Surrogate-model predictions

crystal  symmetry  case  theory  remark  transition level above valence band (+2/+1) [eV]
HfO2  Pca21  C on Hf's site next to interstitial Fe  surrogate HSE  shallow levels aren't counted  2.96